Throughout this document, values are a machine-learned model's estimates of what the named functional would produce, not calculations or measurements. Some random noise has been added.

For the binding energy (positive if they attract) (between neutral defects) for the Sb–Co complex (SbSi–CoSi) in zinc-blende SiGe (alloy in an ordered configuration), the ML-predicted HSE value is 1.4 eV.
In ML-predicted HSE, the interstitial binding energy (relative to the existing neutral cluster and a distant neutral interstitial, positive if bound) associated with an interstitial Pd atom bound to the Si2V cluster in α-germanium is about 3.8 eV.
Q: What is the ML-predicted HSE attachment energy (one extra neutral interstitial joining a neutral cluster, positive if bound) for a vacant site bordered by three Ga in substitutional positions in diamond-cubic Ge with one F atom in an interstitial position attached? A: about 2.6 eV.
The predicted pairing energy (positive if bound) for neutral pair from neutral constituents for a Pt–Ru defect pair (Pt_Si–Ruᵢ) in zinc-blende Si₀.₅Ge₀.₅ (F4̄3m, ordered alloy), using ML-predicted HSE, is about 1.34 eV.
With exchange and correlation described by ML-predicted HSE, the association energy for neutral pair from neutral constituents (isolated defects minus complex) for Cd on Si's site next to interstitial Cl in diamond cubic Si (Fd-3m) is 1.0 eV.
If ML-predicted HSE is used for Re on Ge's site next to interstitial Mn in zinc-blende SiGe (F-43m, an ordered alloy), the resulting binding energy (positive if bound) for neutral pair from neutral constituents is 2.15 eV.
The binding energy (positive if they attract) (between neutral defects) for Co on Ge's site next to interstitial Zn in zinc-blende SiGe (F-43m, an ordered alloy), according to ML-predicted HSE, is about 2.53 eV.
Result for an interstitial vanadium atom trapped by a complex of one vacancy and three Se on adjoining lattice sites in silicon, ML-predicted HSE level, trapping energy (energy released when the neutral cluster binds one more neutral interstitial): 1.0 eV.
Modelling O replacing Ge complexed with Ba replacing Si in zinc-blende Si₀.₅Ge₀.₅ (F4̄3m, an ordered alloy) with ML-predicted HSE, one finds that the Eb (neutral defects, positive if bound) is 3.3 eV.
ML-predicted HSE | Nb on Ge's site next to interstitial Hf in zinc-blende SiGe (F-43m, an ordered alloy) | pairing energy (energy cost of separating the pair) for neutral defects | 1.6 eV
For the pair binding energy (neutral pair from neutral constituents, > 0 is attractive) of the Be_Ge–Pt_Ge pair in zinc blende SiGe (an ordered alloy), ML-predicted HSE yields 0.0 eV.
The short answer is that the ML-predicted HSE full dissociation energy (cost of separating the cluster into a vacancy and individual dopants, all neutral) for a vacancy with one Be and one Bi on neighbouring lattice sites in diamond cubic silicon is 3.74 eV.
For the Li–Be complex (Li_i–Be_Si) in Si-I, the binding energy (positive if bound) for neutral pair from neutral constituents at the ML-predicted HSE level of theory is 1.6 eV.
What does ML-predicted HSE give for the binding energy (positive if they attract) (between neutral defects) of the Mnᵢ–Feᵢ center in α-Ge? 2.0 eV.
Evaluating the binding energy (positive = bound) for neutral defects for As_Ge-Zn_i in zinc-blende SiGe (an ordered alloy) with ML-predicted HSE gives 0.5 eV.
In this work, the interstitial binding energy (relative to the existing neutral cluster and a distant neutral interstitial, positive if bound) for a single Na interstitial bound to a complex of one vacancy and two Ga on adjoining lattice sites in silicon-I at the ML-predicted HSE level is about 2.5 eV.
For the binding energy (positive if they attract) (between neutral defects) for the complex formed by Au at the Ge position and the Co interstitial (Au_Ge–Co_i) in zinc-blende SiGe (alloy with ordered site occupancy), the ML-predicted HSE value is 1.3 eV.
